ML estimates.

Within ML-r2SCAN+rVV10 shifted to the HSE06 gap, monoclinic C5H6MnO4 (P2/c) is found to have a photon energy hν at the 1 per micron onset of direct absorption of 4.88 eV.
monoclinic Ba2MoF8 (Cm) was studied in ML-r2SCAN shifted to the HSE06 gap, where its photon energy hν at the 1 per micron onset of direct absorption equals 4.83 eV.
Within ML-r2SCAN shifted to the HSE06 gap, triclinic YSc3(BO3)4 (P-1) is found to have a photon energy hν at the 1 per micron onset of direct absorption of 6.48 eV.
Within ML-r2SCAN+rVV10 shifted to the HSE06 gap, rhombohedral RbTl2LaH6 (R3) is found to have a photon energy hν at the 1 per micron onset of direct absorption of 3.13 eV.